Estimated by a model fitted to DFT

Task: estimate the ML-HSE06 result for one C atom in place of a host Al atom immediately neighbouring In occupying one Al site in sapphire (Al2O3) (remark: shallow levels aren't counted).
Answer: +3/+2 level, VBM-referenced 0.2 eV